Learned estimates of DFT results for real and hypothetical materials (not calculations):

## amorphous Fe30Ni31B39
ML-DFT-r2SCAN results
remark: a learned potential made the glass
per-atom formation energy: -0.08 eV atom⁻¹

## a-Sr26Si12.1Hf8.4O26.8N26.8
ML-r²SCAN+rVV10 results
remark: a learned potential made the glass
per-atom formation energy: -2.29 eV atom⁻¹

## amorphous Ca/P-doped SiO2 (13 cation % Ca and 8 cation % P)
ML-r²SCAN+rVV10 results
remark: a learned potential made the glass
per-atom formation energy: -2.96 eV atom⁻¹

## amorphous Te60Ca40 oxide
ML-r²SCAN+rVV10 results
remark: a learned potential made the glass
per-atom formation energy: -1.87 eV atom⁻¹

## a-Nb7N3 (mass density 2.422 g cm⁻³)
ML-r²SCAN+rVV10 results
remark: a learned potential made the glass
per-atom formation energy: -0.58 eV atom⁻¹

## amorphous Ta-doped ZrO2 (14 cation % Ta)
ML-r²SCAN+rVV10 results
remark: a learned potential made the glass
per-atom formation energy: -3.57 eV atom⁻¹

## cobalt-niobium metallic glass (77 at.% Co and 23 at.% Nb)
ML-DFT-r2SCAN results
remark: a learned potential made the glass
per-atom formation energy: 0.08 eV atom⁻¹

## amorphous germanium-silicon-selenium (27 at.% Ge, 16 at.% Si and 57 at.% Se)
ML-r²SCAN+rVV10 results
remark: a learned potential made the glass
per-atom formation energy: -0.24 eV atom⁻¹

## a-B-Si-Ca-O (cation ratio B:Si:Ca = 43:37:20)
ML-r²SCAN+rVV10 results
remark: a learned potential made the glass
per-atom formation energy: -2.88 eV atom⁻¹

## a-Si-B-K-Al-O (cation ratio Si:B:K:Al = 43:28:23:6)
ML-r²SCAN+rVV10 results
remark: a learned potential made the glass
per-atom formation energy: -2.77 eV atom⁻¹

## amorphous Ca-doped HfO2 (15 cation % Ca)
ML-r²SCAN+rVV10 results
remark: a learned potential made the glass
per-atom formation energy: -3.70 eV atom⁻¹

## a-B-Nb-O (cation ratio B:Nb = 59:41)
ML-r²SCAN+rVV10 results
remark: a learned potential made the glass
per-atom formation energy: -2.64 eV atom⁻¹

## amorphous Si52Cl48 at 2.074 g/cm³
ML-r²SCAN+rVV10 results
remark: a learned potential made the glass
per-atom formation energy: -0.43 eV atom⁻¹

## amorphous Ba-doped SiO2 (8 cation % Ba)
ML-r²SCAN+rVV10 results
remark: a learned potential made the glass
per-atom formation energy: -3.00 eV atom⁻¹

## amorphous Mo90Nb10 oxide
ML-r²SCAN+rVV10 results
remark: a learned potential made the glass
per-atom formation energy: -2.28 eV atom⁻¹

## amorphous zirconium-silicon (48 at.% Zr and 52 at.% Si)
ML-DFT-r2SCAN results
remark: a learned potential made the glass
per-atom formation energy: -0.64 eV atom⁻¹

## amorphous Hf68W32 at 2.332 g/cm³
ML-r²SCAN+rVV10 results
remark: a learned potential made the glass
per-atom formation energy: 0.33 eV atom⁻¹

## amorphous Sb79Ga4Ti17
ML-r²SCAN+rVV10 results
remark: a learned potential made the glass
per-atom formation energy: 0.01 eV atom⁻¹

## amorphous zinc-germanium-tellurium (9 at.% Zn, 66 at.% Ge and 25 at.% Te)
ML-r²SCAN+rVV10 results
remark: a learned potential made the glass
per-atom formation energy: 0.09 eV atom⁻¹

## amorphous hafnium-indium-germanium-sulfur (36 at.% Hf, 17 at.% In, 18 at.% Ge and 29 at.% S)
ML-r²SCAN+rVV10 results
remark: a learned potential made the glass
per-atom formation energy: -0.84 eV atom⁻¹

## amorphous B72Si28 oxide
ML-r²SCAN+rVV10 results
remark: a learned potential made the glass
per-atom formation energy: -2.66 eV atom⁻¹

## a-Nb-Ga-In-O (cation ratio Nb:Ga:In = 54:43:3)
ML-r²SCAN+rVV10 results
remark: a learned potential made the glass
per-atom formation energy: -2.49 eV atom⁻¹

## amorphous Ge32Ni28S40
ML-r²SCAN+rVV10 results
remark: a learned potential made the glass
per-atom formation energy: -0.23 eV atom⁻¹

## amorphous Pb57Sn29Zn14 oxide
ML-r²SCAN+rVV10 results
remark: a learned potential made the glass
per-atom formation energy: -1.50 eV atom⁻¹

## a-Si-P-Ti-B-O (cation ratio Si:P:Ti:B = 56:22:14:8)
ML-r²SCAN+rVV10 results
remark: a learned potential made the glass
per-atom formation energy: -2.82 eV atom⁻¹

## a-Si26.4Sn10.3O43.7N19.7
ML-r²SCAN+rVV10 results
remark: a learned potential made the glass
per-atom formation energy: -2.01 eV atom⁻¹

## amorphous Si79S21 oxide
ML-r²SCAN+rVV10 results
remark: a learned potential made the glass
per-atom formation energy: -2.71 eV atom⁻¹

## amorphous Te-doped Al2O3 (12 cation % Te)
ML-r²SCAN+rVV10 results
remark: a learned potential made the glass
per-atom formation energy: -2.93 eV atom⁻¹

## a-Si25.2Ca16.8O39.4N18.6
ML-r²SCAN+rVV10 results
remark: a learned potential made the glass
per-atom formation energy: -2.55 eV atom⁻¹

## amorphous Fe72Ca20Lu8 oxynitride with 44% N
ML-r²SCAN+rVV10 results
remark: a learned potential made the glass
per-atom formation energy: -1.46 eV atom⁻¹

## a-Al-Sr-Zr-O (cation ratio Al:Sr:Zr = 66:27:7)
ML-r²SCAN+rVV10 results
remark: a learned potential made the glass
per-atom formation energy: -3.29 eV atom⁻¹

## amorphous germanium-antimony-tellurium-selenium (19 at.% Ge, 25 at.% Sb, 37 at.% Te and 19 at.% Se)
ML-r²SCAN+rVV10 results
remark: a learned potential made the glass
per-atom formation energy: -0.03 eV atom⁻¹